Surrogate-model predictions for possibly hypothetical materials.

Crystal; Symmetry; Theory; Birefringence at a wavelength of 589 nm
Hg4TlI5; Immm; ML-r²SCAN+rVV10 shifted to the HSE06 gap; 0.30
Y12SnSi4Se28; P1; ML-r²SCAN shifted to the HSE06 gap; 0.061
MnSnCl6; P-31m, #162; ML-r²SCAN+U+rVV10 shifted to the HSE06 gap; 0.082
C14H15ClF2O; P-1, #2; ML-r²SCAN+rVV10 shifted to the HSE06 gap; 0.28
TaYBa2O6; P-1, #2; ML-r²SCAN shifted to the HSE06 gap; 0.0062
NiFe3Sb2(VO4)6; R3; ML-r²SCAN+U shifted to the HSE06 gap; 0.137
Fe3MnLuS6; Cm, #8; ML-r²SCAN shifted to the HSE06 gap; 0.69
Sr3As2S6; R3c, #161; ML-r²SCAN shifted to the HSE06 gap; 0.071
MnIrO4; Imma, #74; ML-r²SCAN shifted to the HSE06 gap; 1.01
Rb2NaH6Se3I3; Pmma; ML-r²SCAN+rVV10 shifted to the HSE06 gap; 0.112
Ga2ZnGeN4; Pc, #7; ML-r²SCAN shifted to the HSE06 gap; 0.0108
Re25H20Cl4O8S4Si; I-4, #82; ML-r²SCAN+rVV10 shifted to the HSE06 gap; 0.122
Ta2SbO7F; Cmmm; ML-r²SCAN shifted to the HSE06 gap; 0.30
PdS2O5; C2/c; ML-r²SCAN+rVV10 shifted to the HSE06 gap; 0.30
Ba4Ca2U3Pb3O18; P-4m2; ML-r²SCAN shifted to the HSE06 gap; 0.0175
AuMg2RbS2; C2/m, #12; ML-r²SCAN+rVV10 shifted to the HSE06 gap; 0.29